InAs/Zn$_{0.625}$Mg$_{0.375}$Se$_{0.1875}$Te$_{0.8125}$ heterojunction (substrate: AlAs$_{0.25}$Sb$_{0.75}$(001)) | ML-HSE06 + spin-orbit coupling (remark: this method failed a lab check) | electron barrier from the first layer into the second: 1.4 eV
In$_7$GeIrO$_8$ in F$\bar{4}$3m, chlorine atom occupying an oxygen lattice site | ML-HSE06 (remark: further charges may be stable) | transition level above valence band (+1/0): 1.4 eV
PtNbTaTi in Amm2 | ML-r²SCAN | plasma frequency: 3.6 eV
Th$_3$YAs$_4$ in Pm$\bar{3}$m, (100) slab | an ML model of the study of adsorption in HSE06+D4 (starting from r2SCAN's structures) | adsorption energy of H by HSE06+D4: 0.1 eV
Mo4Si in Pnnm, (110) surface | ML-r²SCAN | surface energy: 2.7 J/m²
Ga$_2$Mg$_3$Y in P$\bar{6}$2m | ML-r²SCAN | estimated band gap: 0.0 eV
CaAlBi in Pnma, (011) surface | ML-RPBE | adsorption energy of H by RPBE: -0.3 eV
Ga(010) on HfSiO4(100) (zircon structure) | ML-r2SCAN+rVV10 with HSE06 band edges | electron barrier: 2.5 eV
interface between BaCo and a-SiO$_2$ | ML-r²SCAN (remark: a learned potential made the glass; this method failed a lab check) | effective work function: 2.8 eV
HgPd$_3$ in P6$_3$/mmc | ML-r²SCAN | estimated band gap: 0.0 eV
Rh$_4$Sc$_4$La$_3$ in Immm | ML-r²SCAN | estimated band gap: 0.0 eV
amorphous Ho0.9B0.1O1.5 on 4H-SiC | ML-r2SCAN with hybrid band edges (remark: a learned potential made the glass; this method failed a lab check; 4f levels left out) | electron barrier: 0.1 eV
La$_{0.5}$Bi$_{0.5}$InO$_3$/SrHf$_{0.25}$Sn$_{0.75}$O$_3$ heterojunction (substrate: YAl$_{0.5}$Lu$_{0.5}$O$_3$(001)) | an ML model of a dielectric-dependent hybrid + spin-orbit coupling (remark: this method failed a lab check) | electron barrier from the first layer into the second: 0.2 eV
monolayer WSSe (Se side down) on Au(110) | ML-r2SCAN+rVV10 | unrelaxed work of separation: 0.7 J/m²
Ca4Ag2AlGa in R-3m | ML-r²SCAN | estimated band gap: 0.0 eV
BaGeO$_6$S in P2$_1$, (130) slab, from the bulk band edges | ML-HSE06 | ionization energy: 8.4 eV